Machine-learning estimates:

[ML-DFT (r2SCAN)] Fr2NaGaF6 (space group R-3m): hole eff. mass (ab plane) = 15.3 mₑ
[ML-DFT (r2SCAN)] Sr3Hf2TiO9 (space group P-3m1): hole eff. mass (ab plane) = 1.98 mₑ